Estimated by a model fitted to DFT

the Ni₃Sn₄ (201̄)/magnesium diboride (0001) interface was studied in ML-estimated r²SCAN+rVV10, where its work of separation equals 3.04 J/m².
Within ML-estimated r²SCAN+rVV10, the FeNi₃ (111)/dicalcium germanide (100) interface (remark: this method failed a lab check: work of separation) is found to have a work of separation of 1.63 J/m².
P63/mmc Ti3SiC2(10-12) on P-4m2 CdZnTe2(112) [zincblende (110)] was studied in ML-estimated r²SCAN+rVV10 (remark: this method failed a lab check: work of separation), where its work of separation equals 1.13 J/m².
the SrGa₄ (112)/ZrNi₃ (0001) interface was studied in ML-estimated r²SCAN+rVV10, where its work of separation equals 2.62 J/m².
potassium (110) on ruthenium diboride (110) was studied in ML-estimated r²SCAN+rVV10 (remark: this method has passed no lab check, and failed one on pairs that react), where its work of separation equals 1.32 J/m².
R-3c Ti2O3(0001) on P4/mmm TaRu(111) was studied in ML-estimated r²SCAN+rVV10, where its work of separation equals 2.93 J/m².
Within ML-estimated r²SCAN+rVV10, the BaCu₂O₂ (001)/perovskite calcium stannate (010) interface is found to have a work of separation of 2.57 J/m².
the PrCd (110)/niobium gallium carbide (0001) interface was studied in ML-estimated r²SCAN+rVV10, where its work of separation equals 3.01 J/m².
Within ML-estimated r²SCAN+rVV10, the osmium (101̄0)/Ti₅Al₂C₃ (0001) interface is found to have a work of separation of 5.74 J/m².
Pm-3m ErMg(100) on F-43m AlSb(100) was studied in ML-estimated r²SCAN+rVV10 (remark: this method failed a lab check: work of separation), where its work of separation equals 2.43 J/m².
Within ML-estimated r²SCAN+rVV10, the Ta₄AlC₃ (0001)/titanium disilicide (010) (Cmcm) interface is found to have a work of separation of 4.39 J/m².
R-3 BaSnF6(11-20) on R-3m BaTiF6(11-20) was studied in ML-estimated r²SCAN+rVV10, where its work of separation equals 0.71 J/m².